Predictions of a model fitted to DFT for possibly hypothetical materials:

ZrRu2Cu in I4/mmm by ML-DFT-r2SCAN -> elastic constant C66 106 GPa
Mg3Ba4O10(O2) in Cc by ML-r2SCAN+rVV10 -> elastic constant C66 41 GPa